Task: estimate the ML-r²SCAN result for Ni2In3/c-BN(001).
Answer: areal energy density of the interface 4.97 J m⁻²